Estimated by a model fitted to DFT

At the ML-estimated r2SCAN level, N in interstitial configuration with charge 0 in rutile GeO2 shows a hopping barrier for long-range diffusion of 1.3 eV.
According to ML-predicted r2SCAN, Hf substituting Ge and migrating via a Ge vacancy, q = -2 in Ge [Fd-3m] (diamond-cubic) has a migration enthalpy of 1.65 eV.
At the ML-estimated HSE06 level, the Cd_Ga–V_Ga complex in the +2 charge state in GaSb (zinc-blende) shows an energy barrier for diffusion (excluding formation) of 1.6 eV.
According to ML-estimated r2SCAN, the +2 state of mobile interstitial Ru in Al2O3 (θ-phase) has a migration barrier of 1.25 eV.
At the ML-predicted r2SCAN level, Se migration by the vacancy mechanism in ZnS [F-43m] (zinc-blende, on S's site, paired with a vacancy of S, charge 0) shows a migration barrier of 2.71 eV.
At the ML-predicted HSE06 level, Mo interstitial in charge state +2 in ZrO2 (tetragonal) shows a rate-limiting migration barrier of 2.05 eV.
At the surrogate r2SCAN level, vacancy-assisted Sb on Mg sites (with V_Mg), q = -1 in MgO (rock-salt) shows a migration enthalpy of 2.76 eV.
At the ML-predicted r2SCAN level, the -1 state of the interstitial P atom in zinc-blende ZnSe shows a kinetic barrier to long-range diffusion of 0.83 eV.
At the ML-predicted r2SCAN level, the -2 state of C substituting O and migrating via a O vacancy in La2O3 (hexagonal) shows a hopping barrier for long-range diffusion of 2.09 eV.
According to estimated HSE06, interstitial cobalt diffusion in SiC [P63mc] (4H, charge +1) has a kinetic barrier to long-range diffusion of 2.26 eV.
According to ML-estimated HSE06, Se(i) in charge state +2 in Si2N2O [Cmc21] (orthorhombic) has a rate-limiting migration barrier of 0.96 eV.
According to estimated HSE06, diffusing N interstitials with charge -3 in LaAlO3 (rhombohedral) has a migration barrier of 1.7 eV.
At the ML-r2SCAN level, Mo on interstitial sites, q = +2 in ZnO (wurtzite) shows a rate-limiting migration barrier of 1.02 eV.
According to estimated HSE06, Mn interstitial with charge +2 in zinc-blende BAs has a migration barrier of 1.99 eV.
At the estimated r2SCAN level, Pd atom at an interstitial site [+2] in diamond shows a migration energy of 3.44 eV.
At the surrogate r2SCAN level, vacancy-mediated Zr diffusion in Rh [Fm-3m] (fcc, on Rh's site, paired with a vacancy of Rh) shows an activation energy for migration of 1.91 eV.
According to ML-predicted r2SCAN, interstitially diffusing Ta [+1] in cuprite Cu2O has a migration barrier of 0.97 eV.
According to surrogate r2SCAN, Y_Ti–V_Ti pair with charge -5 in TiO2 (anatase) has an energy barrier for diffusion (excluding formation) of 2.26 eV.
According to surrogate r2SCAN, the Mn interstitial in charge state +3 in hafnon, HfSiO4 has a migration barrier of 0.63 eV.
At the ML-HSE06 level, vacancy-mediated K diffusion in Ga2O3 [C2/m] (β-phase, on Ga's site, paired with a vacancy of Ga, charge -5) shows a migration barrier of 2.28 eV.
At the ML-r2SCAN level, the 0 state of Al_i in SiGe [F-43m] (ordered zinc-blende) shows a rate-limiting migration barrier of 1.38 eV.
According to surrogate HSE06, Nb_Y bound to a nearest-neighbour Y vacancy in the -1 charge state in Y2O3 [Ia-3] (bixbyite) has a hopping barrier for long-range diffusion of 3.34 eV.
According to ML-estimated r2SCAN, interstitial Zr [+2] in zinc-blende AlAs has a migration barrier of 1.91 eV.
According to ML-r2SCAN, mobile interstitial B carrying total charge 0 in CdTe [F-43m] (zinc-blende) has a diffusion barrier of 0.73 eV.
At the estimated r2SCAN level, the 0 state of mobile interstitial C in Sc2O3 [Ia-3] (bixbyite) shows a migration barrier of 2.13 eV.
According to ML-r2SCAN, Si on interstitial sites in the +2 charge state in WS2 (bulk 2H) has a migration barrier of 1.29 eV.
According to ML-estimated r2SCAN, the +3 state of interstitial Fe in HfO2 (monoclinic) has a migration barrier of 3.3 eV.
According to surrogate HSE06, In_i with charge +3 in fluorite CaF2 has an energy barrier for diffusion (excluding formation) of 2.27 eV.
At the surrogate HSE06 level, Nb_Zn with a neighbouring V_Zn, q = +1 in ZnTe [F-43m] (zinc-blende) shows a rate-limiting migration barrier of 1.64 eV.
At the ML-estimated HSE06 level, the interstitial S atom carrying total charge -2 in GaN (wurtzite) shows a migration enthalpy of 1.35 eV.
According to ML-predicted r2SCAN, Nb_int in charge state +3 in YF3 (orthorhombic) has a rate-limiting migration barrier of 1.87 eV.
According to estimated HSE06, the +3 state of interstitial Cr atoms in silicon has a migration energy of 1.27 eV.